Surrogate-model predictions

polar orthorhombic HfO2, B substituting for Hf with a single Mg atom replacing Hf as its nearest neighbour by ML-estimated HSE06 (remark: shallow levels aren't counted) -> ε(-4/-5) above the valence band maximum 5.79 eV
low quartz (SiO2), Re at a site normally held by Si with an interstitial K atom as its nearest neighbour by estimated HSE06 (remark: shallow levels aren't counted) -> ε(0/-1) above the valence band maximum 7 eV